{"compound": "single-layer SnS2 in contact with TaSe2", "method": "ML-r2SCAN+rVV10 with HSE06 band edges", "remark": "this method failed a lab check", "electron barrier height [eV]": 0.65}
{"compound": "orthorhombic Ca2Ga(010)", "space_group": "Pnma", "method": "ML-r2SCAN+rVV10", "surface formation energy [J/m^2]": 0.80}
{"compound": "β-Ga2O3/β-Al0.75In0.5Ga0.75O3 heterojunction, coherently strained to (001)-oriented β-Al0.5Ga1.5O3", "method": "an ML model of a dielectric-dependent hybrid with spin–orbit coupling", "remark": "this method failed a lab check", "conduction band offset E_c(second layer) − E_c(first layer) [eV]": 0.00}
{"compound": "rhombohedral Ca3WO6", "space_group": "R-3", "system": "Li_Ca defect", "method": "ML-HSE06", "remark": "further charges may be stable", "(-/0) acceptor level above the valence band [eV]": 1.21}